Ir(001) on BaSO4(001) (baryte structure) by ML-r²SCAN+rVV10 with HSE06 band edges => Ec − EF at the interface 4.63 eV
Zn₂Sn₂SbP₃ [C2, #5], interstitial F atom (Fᵢ) by an ML model of the study of a defect (r²SCAN+rVV10, against HSE06's band edges) (remark: further charges may be stable) => E_form (mid-gap Fermi level, growth conditions favoring the defect) 1.14 eV
SrSiPd₄Se₃S₃ [P4₁2₁2, #92] by ML-DFT (r2SCAN) => hole eff. mass 1.39 m0
CaZrO₃/SrHfₓSn₁₋ₓO₃ (x = 0.25) heterojunction (substrate: SrTiO₃(001)) by an ML model of a dielectric-dependent hybrid + spin-orbit coupling (remark: this method failed a lab check) => CBM of SrHf₀.₂₅Sn₀.₇₅O₃ relative to CaZrO₃ -0.83 eV
ZnₓCd₁₋ₓSe (x = 0.4375)/AlAs₁₋ₓSbₓ (x = 0.5) heterojunction (substrate: Zn₀.₅Cd₀.₅Se(001)) by ML-HSE06 + spin-orbit coupling (remark: this method failed a lab check) => CBM of AlAs₀.₅Sb₀.₅ relative to Zn₀.₄₃₇₅Cd₀.₅₆₂₅Se 0.83 eV
fluorite-type PtIn₂, neutral Pt vacancy (V_Pt), Pt-rich limit by ML-DFT (r2SCAN) => E_f 2.02 eV
NbGe₂ on a ZnO(0001) substrate by ML-r²SCAN with HSE06 band edges (remark: this method failed a lab check) => Ec − EF at the interface -0.47 eV
K₃AsF₆ [P2₁/c, #14], (1 1 0)-oriented surface, from the bulk band edges by ML-DFT (r2SCAN) => VBM depth below vacuum 5.81 eV
zinc monosulfide (ZnS) [P6₃mc, #186], Li replacing Zn (Li_Zn) by ML-hybrid DFT (HSE06) (remark: further charges may be stable) => E(+/0) - E_VBM 0.13 eV
GdPdSc₄S₈ [F4̄3m, #216] by ML-DFT (r2SCAN) => bulk modulus 75 GPa
Zr₂Pd on a Ge(111) substrate by ML-DFT (r2SCAN) => interfacial energy -0.52 J/m2
SrSi7N10 [Pc], La on Sr's site, in the growth that favours it most by ML-r²SCAN with HSE06 band edges (remark: further charges may be stable) => formation energy with the Fermi level at midgap 0.39 eV
RuCu/SiO₂ by ML-DFT (r2SCAN) (remark: a learned potential made the glass; this method failed a lab check) => WF_eff 4.11 eV
a-TiO₂-BaO (molar ratio 53:47) by ML-r²SCAN with HSE06's shift (remark: a learned potential made the glass; this method failed a lab check) => predicted Tauc band gap 4.69 eV
CuCaSi₂ [Pnma, #62], (1 0 5)-oriented surface by ML-DFT (r2SCAN) => surface energy per unit area 0.98 J/m2
Mn₂₄Co₅ [C2, #5] by ML-DFT (r2SCAN) => heat of formation 0.04 eV per atom
monolayer MoSSe (S side down) on Ti(0001) by ML-r²SCAN+rVV10 => unrelaxed W_sep 3.07 J/m2
Li(110) [Im3̄m]/Ge₂Sb₂Te₅(0001) [P3̄m1] interface by ML-r²SCAN+rVV10 with HSE06 band edges (remark: this method failed a lab check) => Ec − EF at the interface -0.10 eV
SrCa₆Mg₅ [Cmmm, #65] by ML-DFT (r2SCAN) => shear modulus of elasticity 12.6 GPa
Y₅SiS₅ [C2/m, #12], (1 0 2̄)-oriented surface by ML-RPBE => adsorption energy of atomic hydrogen at the GGA-RPBE level 0.26 eV
amorphous Ge26B15S36Si23 by ML-r²SCAN+rVV10 (remark: a learned potential made the glass) => energy of formation ΔEf -0.22 eV per atom
LiRh₂Ge [Fm3̄m, #225] by ML-DFT (r2SCAN) => plasma frequency ωp 6.24 eV
Fe₂Cu₂NiAuS₈Kr₂ [P6₃/mcm, #193] by ML-hybrid DFT (HSE06) => predicted band gap 0.00 eV
Zr₂Rh₃Pt₃ [Pmmm, #47], (0 0 1)-oriented surface by ML-DFT (r2SCAN) => surface energy per unit area 2.46 J/m2